Neural-network predictions (not calculations):

IrIn (P6/mmm), (0001) surface by ML-RPBE => RPBE ΔE_ads(*O) 0.6 eV